Surrogate-model predictions

Crystal, Functional, Remark, Work of separation [J m-2]
ruthenium aluminide (110) (Pm-3m)/cadmium tin arsenide (110) (I-42d) stack, ML-predicted r²SCAN+rVV10, this method failed a lab check: work of separation, 2.47
Fdd2 Y3Ge5(001) on Fm-3m Au(100), ML-predicted r²SCAN+rVV10, -, 2.58
P6/mmm CoSn(10-10) on Im-3m Na(111), ML-predicted r²SCAN+rVV10, -, 1.26
osmium (10-11) (P6_3/mmc)/pentamolybdenum trisilicide (100) (I4/mcm) stack, ML-predicted r²SCAN+rVV10, -, 5.38
niobium gallium carbide (0001) (P6_3/mmc)/SrMg2Sb2 (0001) (P-3m1) stack, ML-predicted r²SCAN+rVV10, this method failed a lab check: work of separation, 2.2
cadmium (10-11) (P6_3/mmc)/sodium (110) (Im-3m) stack, ML-predicted r²SCAN+rVV10, -, 0.88
Cmcm FeAl6(001) on C2/m NbTe2(20-1), ML-predicted r²SCAN+rVV10, -, 0.83
CuZn(110) on Hf-ended SrHfO3(010) (orthorhombic perovskite structure), ML-predicted r²SCAN+rVV10, this method failed a lab check: a work of adhesion's change between two substrates, 1.13